Estimated by a model fitted to DFT

* Pmc2<sub>1</sub> ScAlN<sub>2</sub>(110) [wurtzite (10-10)] on a Fm-3m KI(100) substrate: ML-predicted r²SCAN+rVV10 W<sub>sep</sub> 0.78 J/m2
* Pmn2<sub>1</sub> TaIrTe<sub>4</sub>(001) on a Pm-3m CuAu<sub>3</sub>(100) substrate: ML-predicted r²SCAN+rVV10 W<sub>sep</sub> 1.15 J/m2
* I4<sub>1</sub>/a BaWO<sub>4</sub>(101) on a Pna2<sub>1</sub> BeSiN<sub>2</sub>(100) substrate: ML-predicted r²SCAN+rVV10 W<sub>sep</sub> 1.18 J/m2
* P6<sub>3</sub>/mcm Ta<sub>5</sub>N<sub>6</sub>(10-10) on a P6<sub>3</sub>/mmc WB<sub>2</sub>(0001) substrate: ML-predicted r²SCAN+rVV10 W<sub>sep</sub> 4.56 J/m2
* P-4m2 Si<sub>3</sub>Ge(112) [diamond structure (110)] on a F-43m ErNiSb(110) substrate: ML-predicted r²SCAN+rVV10 W<sub>sep</sub> 2.19 J/m2
* P6/mmm TiB2(10-12) on P4/mmm MnPt(001): ML-predicted r²SCAN+rVV10 W<sub>sep</sub> 4.36 J/m2
* P4<sub>2</sub>/nmc HfO<sub>2</sub>(001) on an Ibam SiS<sub>2</sub>(010) substrate: ML-predicted r²SCAN+rVV10 W<sub>sep</sub> 0.21 J/m2
* I4<sub>1</sub>/amd CaCrO<sub>4</sub>(101) on a R-3m Sb<sub>2</sub>Te<sub>3</sub>(0001) substrate: ML-predicted r²SCAN+rVV10 W<sub>sep</sub> 0.28 J/m2